# Estimates from a network trained on simulations

## ThBi2B2Se2O6 [C222], neutral vacant oxygen site (Va(O)), O-rich limit
ML-r²SCAN results
defect formation energy: 5.32 eV

## MgAg [P4/mmm], neutral vacant silver site (Va(Ag)), Ag-rich limit
ML-r²SCAN results
defect formation energy: 0.79 eV

## La4Mg6TiS4O10 [P3], neutral vacant lanthanum site (Va(La)), La-rich limit
ML-r²SCAN results
defect formation energy: 11.18 eV

## NdPdTl [P-62m], neutral vacant thallium site (Va(Tl)), Tl-rich limit
ML-r²SCAN results
defect formation energy: 1.56 eV

## LiTi2Mn2Rh5 [Pnma], neutral vacant manganese site (Va(Mn)), Mn-rich limit
ML-r²SCAN results
defect formation energy: 2.26 eV

## Sc5Sn4 [P6_3/mcm], neutral vacant scandium site (Va(Sc)), Sc-rich limit
ML-r²SCAN results
defect formation energy: 2.09 eV

## Sr2Pd2As [C2/m], neutral vacant palladium site (Va(Pd)), Pd-rich limit
ML-r²SCAN results
defect formation energy: 1.02 eV

## Rb3Bi2PuS6 [C2/m], neutral vacant sulfur site (Va(S)), S-rich limit
ML-r2SCAN+rVV10 results
defect formation energy: 3.02 eV

## NaBaH3 [Pnma], neutral vacant hydrogen site (Va(H)), H-rich limit
ML-r²SCAN results
defect formation energy: 1.40 eV

## Zr4C3S [P6_3/mmc], neutral vacant sulfur site (Va(S)), S-rich limit
ML-r²SCAN results
defect formation energy: 4.09 eV

## DyB2C2 [P4/mbm], neutral vacant carbon site (Va(C)), C-rich limit
ML-r²SCAN results
defect formation energy: 3.11 eV

## Co2Be3Si [P4mm], neutral vacant silicon site (Va(Si)), Si-rich limit
ML-r²SCAN results
defect formation energy: 1.57 eV